- LaSc3Se4 [Pm-3m]: ML-r²SCAN+rVV10 plasma frequency 5.70 eV
- Cu26OTe20 [Pm]: ML-DFT (r2SCAN) predicted Eg 0.00 eV
- Ba0.5Pb0.5Hf0.5Ti0.5O3/Ba0.5Sr0.5HfO3 heterostructure on SrZr0.75Ge0.25O3(001): an ML model of a dielectric-dependent hybrid with spin–orbit coupling (remark: this method failed a lab check) conduction-band edge of the second layer above that of the first layer 1.49 eV
- BaAu2SnS4 [Pban], Li-for-Au substitution, under the most favorable growth conditions for the defect: ML-r²SCAN+rVV10 with HSE06 band edges (remark: further charges may be stable) defect formation energy E^f for a mid-gap Fermi level 0.27 eV
- Na2ZnGeTe4 [I-4], neutral vacant Zn site, Zn-rich growth conditions: ML-DFT (r2SCAN) E_f 2.11 eV
- Ge26Te20Se54 glass (at.%): ML-r²SCAN+rVV10 (remark: a learned potential made the glass) ρ 4.49 g/cm^3
- a-HfO2–AgIr interface: ML-DFT (r2SCAN) (remark: a learned potential made the glass; this method failed a lab check) effective metal work function 4.10 eV
- (010)-oriented Ta2VZnSnO9 surface [P21/c], from the bulk band edges: ML-hybrid DFT (HSE06) valence band maximum below the vacuum level 5.16 eV